Surrogate-model predictions

Formula, Functional, Remark, Work of separation W_sep [J m⁻²]
film of pyrochlore Bi2Ru2O7(100) on rhombohedral LiPb(11-20), ML-predicted r²SCAN+rVV10, -, 2.1
film of cubic KMgF3(110) on rhombohedral BaSiF6(11-20), ML-predicted r²SCAN+rVV10, -, 0.5
P-421c Pd4S(001) on Fm-3m Rb2PbCl6(111), ML-predicted r²SCAN+rVV10, this method failed a lab check: work of separation, 1.4
film of orthorhombic Sr3As4(110) on 3R-CuCrO2(1-102), ML-predicted r²SCAN+rVV10, -, 1
film of tetragonal WB(001) on tetragonal Ba4As2O(001), ML-predicted r²SCAN+rVV10, this method failed a lab check: work of separation, 1
film of α-Ti3AlC2(0001) on MAX-phase V2GaC(0001), ML-predicted r²SCAN+rVV10, -, 4.7
film of cubic LaPd3(111) on orthorhombic BaI2(001), ML-predicted r²SCAN+rVV10, this method failed a lab check: work of separation, 0.8
film of orthorhombic SrSn(001) on hexagonal Dy(0001), ML-predicted r²SCAN+rVV10, -, 1.5
film of hexagonal CaAgP(10-10) on orthorhombic Ag2BaSnS4(010), ML-predicted r²SCAN+rVV10, -, 1.1
film of trigonal SiTe2(0001) on cubic Na2S(110), ML-predicted r²SCAN+rVV10, this method failed a lab check: work of separation, 0.3
C2/c Pd5B2(100) on P41212 SiO2(101), ML-predicted r²SCAN+rVV10, this method failed a lab check: work of separation, 2.3
film of hexagonal YSF(0001) on trigonal La2O3(01-11), ML-predicted r²SCAN+rVV10, -, 1.4
CoAl(110) on NaCl(110) (rock salt structure), ML-predicted r²SCAN+rVV10, this method failed a lab check: a work of adhesion's change between two substrates, 0.5
Pm-3m FeNi3(111) on Pm-3m ThRh3(111), ML-predicted r²SCAN+rVV10, -, 3.8
P63/mmc Ti(0001) on Pm-3m LaSn3(111), ML-predicted r²SCAN+rVV10, -, 2.8
film of tetragonal SrS2(112) on rhombohedral MoS2(0001), ML-predicted r²SCAN+rVV10, -, 0.4
Fm-3m Th(100) on P-31c Ti3O(0001), ML-predicted r²SCAN+rVV10, -, 3
film of hexagonal NbAu2(11-20) on orthorhombic ZrGeTe4(010), ML-predicted r²SCAN+rVV10, this method failed a lab check: work of separation, 1.2
film of cubic ScPt3(100) on α-Ga(001), ML-predicted r²SCAN+rVV10, -, 3.7
film of orthorhombic LaRh(010) on NaCl-type NaI(100), ML-predicted r²SCAN+rVV10, this method failed a lab check: work of separation, 0.4
film of rhombohedral Pd20Te7(01-12) on cubic PtP2(110), ML-predicted r²SCAN+rVV10, this method failed a lab check: work of separation, 2.3
P-43m Cu3VS4(110) on P2/c YTaO4(010), ML-predicted r²SCAN+rVV10, -, 0.6
film of face-centered cubic Rh(110) on cubic AuZn(100), ML-predicted r²SCAN+rVV10, -, 4.3
film of 3C-Ag(110) on tetragonal PtS(101), ML-predicted r²SCAN+rVV10, this method failed a lab check: work of separation, 1.5
film of α-Li2O(111) on palmierite-type Ba3V2O8(0001), ML-predicted r²SCAN+rVV10, -, 0.6
Pm-3m TbMg(110) on Fm-3m BaF2(110), ML-predicted r²SCAN+rVV10, this method failed a lab check: work of separation, 0.7
film of cubic HfN(100) on zircon-type HfSiO4(101), ML-predicted r²SCAN+rVV10, this method failed a lab check: work of separation, 1.8
R-3m Sr2NBr(10-14) on F-43m CdS(110), ML-predicted r²SCAN+rVV10, -, 0.9
film of cubic RuAl(110) on 2H delafossite AgAlO2(10-10), ML-predicted r²SCAN+rVV10, this method failed a lab check: work of separation, 1.9
film of monoclinic TaON(100) on orthorhombic Ca2Sn(001), ML-predicted r²SCAN+rVV10, -, 1.4
film of orthorhombic YFeO3(001) on cubic ZnS(110), ML-predicted r²SCAN+rVV10, -, 1.3
film of cubic ZrN(100) on hexagonal Hf5Ge3(10-10), ML-predicted r²SCAN+rVV10, -, 3.1